Estimated by a model fitted to DFT

Calculations on V (110)/CaTiO3 (100) with ML-r2SCAN+rVV10 (remark: this method failed a lab check: a work of adhesion's change between two substrates) yield a work of separation W_sep of 2.47 J/m2.

With ML-r2SCAN+rVV10, we obtain for P4/mmm FePd(001) on Pmmn Cu3Sn(100) a work of separation W_sep of 3.05 J/m2.

With ML-r2SCAN+rVV10, we obtain for CuAu3 (100)/CuSe2 (001) a work of separation W_sep of 1.82 J/m2.

Calculations on P21/c Pd7Se2(001) on Pnnm Pd2B(010) with ML-r2SCAN+rVV10 yield a work of separation W_sep of 3.13 J/m2.

With ML-r2SCAN+rVV10, we obtain for Fm-3m CoSi2(110) on P63/mmc Li3As(0001) (remark: this method failed a lab check: work of separation) a work of separation W_sep of 1.04 J/m2.

Calculations on NbAs2 (20-1)/cubic TaN (100) with ML-r2SCAN+rVV10 yield a work of separation W_sep of 2.18 J/m2.

Calculations on P63/mmc Co(0001) on I-4 ZnAl2Se4(100) with ML-r2SCAN+rVV10 (remark: this method failed a lab check: work of separation) yield a work of separation W_sep of 1.25 J/m2.

With ML-r2SCAN+rVV10, we obtain for TbTe (100)/NiCl2 (0001) (remark: this method failed a lab check: work of separation) a work of separation W_sep of 0.51 J/m2.